# Machine-learning estimates (not simulated directly)

Task: estimate the ML-r2SCAN+rVV10 result for a HfSiS contact to 1L-GeS.
Answer: unrelaxed work of separation 0.32 J/m²

Task: estimate the ML-r2SCAN+rVV10 result for an Ag(100) contact to 1L-WSi2N4.
Answer: unrelaxed work of separation 0.43 J/m²

Q: What does ML-r2SCAN+rVV10 give for a ZrTe2 contact to 1L-BiOCl?
A: The unrelaxed work of separation is 0.21 J/m².

Task: estimate the ML-r2SCAN+rVV10 result for a ZrSiTe contact to 1L-MoS2.
Answer: unrelaxed work of separation 0.29 J/m²